Rough figures, taken from calculations and perturbed at random

compound, symmetry, system, theory, remark, result
alpha-quartz SiO2, -, N-B pair (NO–BSi), approximate HSE06, -, (+/0) defect level above the top of the valence band 2.41 eV
cubic BAs, -, vacancy-C pair (VAs–CAs), approximate HSE06, C_As–v_As(-1) can rearrange into a lower defect; C_As–v_As(-2) can rearrange into a lower defect; at or just beyond a band edge in HSE06, (-/2-) defect level above the top of the valence band 1.2 eV
AlN, -, Zr-Ca pair (ZrAl–CaAl), approximate HSE06, -, binding energy of the complex (positive = bound) for Ca_Al (q = 0) + Zr_Al (q = +1) ⇌ (Ca_Al–Zr_Al) (q = +1) 0.12 eV
theta-Al2O3, -, Ga-F pair (GaAl–FO), approximate HSE06, -, (+/-) defect level above the top of the valence band 4.86 eV
monoclinic ZrO2, P21/c, Sr on Zr's site next to a vacancy of O, approximate HSE06, -, binding energy of the complex (positive = bound) for Fermi energy at the conduction band edge 0.01 eV
4H-SiC, -, complex formed by a substitutional vanadium impurity at the Si site and a substitutional Ge impurity at the Si site, approximate HSE06, -, binding energy of the complex (positive = bound) for Ge_Si (q = 0) + vanadium_Si (q = 0) ⇌ (Ge_Si–vanadium_Si) (q = 0) 0.1 eV
monoclinic HfO2, -, S-Nb pair (SO–NbHf), approximate HSE06, Nb_Hf–S_O(+7) may not be converged; the host may rearrange around S_O(+6); S_O(+6) may not be converged; a level of Nb_Hf–S_O may be missing, binding energy of the complex (positive = bound) for Nb_Hf (q = +1) + S_O (q = +6) ⇌ (Nb_Hf–S_O) (q = +7) -1.63 eV
bulk 2H-MoS2, P6_3/mmc, "interstitial Br diffusion, singly positive", approximate r²SCAN, The test that the top is a first-order saddle didn't settle, (0 0 1) in-plane migration barrier 0.02 eV
ZnSe, -, Cl-Cl pair (ClSe–ClSe), approximate HSE06, -, binding energy of the complex (positive = bound) for Cl_Se (q = +1) + Cl_Se (q = +1) ⇌ (Cl_Se–Cl_Se) (q = +2) -0.72 eV
bixbyite Y2O3, -, Si-F pair (SiY–FO), approximate HSE06, -, (0/-) defect level above the top of the valence band 4.54 eV
rhombohedral AlLaO3, R-3c, H-H pair (H_i–H_i), approximate HSE06, at or just beyond a band edge in HSE06, (0/2-) defect level above the top of the valence band 5.17 eV
rutile GeO2, P4_2/mnm, "diffusion of Ge-site Y via Ge vacancies, net charge -5", approximate r²SCAN, "The guest and the vacancy have formal charges of one sign, so they may repel, and be kept together only by the definition", (1 1 0) in-plane migration barrier 2.57 eV
GaP, -, N-N pair (NP–NP), approximate HSE06, -, binding energy of the complex (positive = bound) for N_P (q = 0) + N_P (q = 0) + e⁻ ⇌ (N_P–N_P) (q = -1) -0.2 eV
β-Ga2O3, C2/m, "interstitial H diffusion, singly positive", approximate r²SCAN, -, migration barrier along [0 1 0] 0.17 eV
β-Si3N4, -, vacancy-Ge pair (VSi–GeSi), approximate HSE06, Ge_Si–v_Si can rearrange into a lower defect; v_Si can rearrange into a lower defect, binding energy of the complex (positive = bound) for Ge_Si (q = 0) + V_Si (q = -1) ⇌ (Ge_Si–V_Si) (q = -1) 0.37 eV
orthorhombic YF3, Pnma, "interstitial Be diffusion, doubly positive", approximate r²SCAN, -, migration barrier along [0 1 0] 0.92 eV
GaN, -, Mn-In pair (MnGa–InGa), approximate HSE06, -, binding energy of the complex (positive = bound) for Fermi energy at the valence band edge 0.11 eV
TiO2, I41/amd, "Mo migration by the interstitial mechanism, anatase, charge +6", approximate r²SCAN, -, 3D migration barrier 2.37 eV
La2O3, P-3m1, "Be migration by the vacancy mechanism, hexagonal, on La's site, paired with a vacancy of La, charge -4", approximate r²SCAN, "The guest and the vacancy have formal charges of one sign, so they may repel, and be kept together only by the definition", (0 0 1) in-plane migration barrier 1.13 eV
Si2N2O, Cmc21, O on N's site next to O on N's site, approximate HSE06, the host may rearrange around O_N–O_N(-1), (-/2-) defect level below the bottom of the conduction band 1.69 eV
cuprite Cu2O, -, Na-Mg pair (NaCu–MgCu), approximate HSE06, the host may rearrange around Mg_Cu–Na_Cu(0), binding energy of the complex (positive = bound) for neutral pair from neutral constituents 0.88 eV
Y3Al5O12, Ia-3d, "Ru migration by the interstitial mechanism, garnet, charge +4, unpaired electrons: 2", approximate r²SCAN, "In r2SCAN a form with the displaced host atom further from the guest, or the host further rearranged, lies up to 0.2 eV below the lowest compact form", 3D migration barrier 1.91 eV
Si, -, "interstitial La diffusion, triply positive", approximate r²SCAN, "At the highest saddle the closed shell isn't the lowest electronic state; If the spin changes on the way, to 2 unpaired electrons, the barrier in r2SCAN could be as low as 0.94 eV; If the spin changes on the way, to 2 unpaired electrons, the barrier in HSE06 could be as low as 1.17 eV", 3D migration barrier 1.11 eV
C, Fd-3m, Ge-vacancy complex (VC–GeC), approximate HSE06, -, binding energy of the complex (positive = bound) for neutral pair from neutral constituents 6.07 eV